Machine-learning estimates, not calculations

α-quartz SiO2, extra Cu atom between lattice sites as a nearest neighbour of the F_O substitutional defect / surrogate HSE06 / binding energy of the neutral pair: 4.15 eV
Hf0.5Zr0.5O2 in hafnia's polar orthorhombic form, with Hf and Zr in alternate (001) planes, iron atom occupying a hafnium site next to an extra, interstitial potassium atom / surrogate HSE06 / binding energy (attraction positive) for Fe_Hf(-2) + K_i(-1) → Fe_Hf–K_i(-3): 1.12 eV
hexagonal GaN, Hf on Ga's site next to interstitial N / ML-HSE06 / binding energy (positive if they attract) (Fermi level at mid-gap): 0.18 eV
β-Si3N4, nearest-neighbor pair of strontium substituting for silicon and magnesium at a silicon site / ML-estimated HSE06 / complex binding energy with E_F at the valence band's top: 2.07 eV
tetragonal SrTiO3, Mg occupying one Ti site directly beside Ni substituting for Sr / ML-HSE06 / binding energy of the complex formed via Mg_Ti(0) + Ni_Sr(+1) → Mg_Ti–Ni_Sr(+1): 0.5 eV
bixbyite Y2O3, nearest-neighbour configuration of Zn on the Y sublattice and Ca at a site normally held by Y / estimated HSE06 / reaction energy gain for Ca_Y(-1) + Zn_Y(-1) → Ca_Y–Zn_Y(-2): -0.08 eV
θ-Al2O3, substitutional scandium on the aluminum sublattice beside substitutional arsenic on the oxygen sublattice / surrogate HSE06 / binding energy for As_O(0) + Sc_Al(0) → As_O–Sc_Al(0): 0.07 eV
alpha-Ge, O_Ge substitutional defect in the first coordination shell of the Mn_i defect / ML-predicted HSE06 / energy released by the reaction O_Ge(-1) + Mn_i(0) → O_Ge–Mn_i(-1): 2.07 eV
rutile GeO2 in P42/mnm, Ge vacancy in the first coordination shell of the V_Ge defect / ML-predicted HSE06 / Fermi-level-dependent binding energy at the conduction band's bottom: -4.33 eV
bixbyite Sc2O3, complex of substitutional chlorine on the oxygen sublattice and an extra, interstitial iron atom / ML-predicted HSE06 / pair binding energy at total charge +2: -0.17 eV
4H-SiC, Ba on C's site next to interstitial N / ML-HSE06 / reaction energy gain for Ba_C(-1) + N_i(-1) → Ba_C–N_i(-2): 0.75 eV
monoclinic Ga2O3, O vacancy paired with interstitial Li / ML-predicted HSE06 / binding energy of the complex formed via v_O(+2) + Li_i(+1) → v_O–Li_i(+3): -0.56 eV
In0.5Ga0.5As, with In and Ga in alternate (001) planes (the real alloy is mostly random), complex of Na at an In site and Te replacing an As atom / surrogate HSE06 / energy gain upon Na_In(-2) + Te_As(+1) → Na_In–Te_As(-1): 0.84 eV
monoclinic HfO2, complex of an extra Cu atom between lattice sites and the Cu interstitial at nearest-neighbour separation / ML-estimated HSE06 / binding energy (positive if they attract) (Cu_i(-1) + Cu_i(+1) → Cu_i–Cu_i(0)): 1.02 eV
diamond, B on C's site next to Ru on C's site / ML-predicted HSE06 / pair binding energy for a Fermi level at mid-gap: 2.37 eV
bulk 2H-WS2, complex of substitutional Re on the W sublattice and a Mn_i interstitial / ML-HSE06 / binding energy associated with Re_W(+1) + Mn_i(+1) → Re_W–Mn_i(+2): -0.05 eV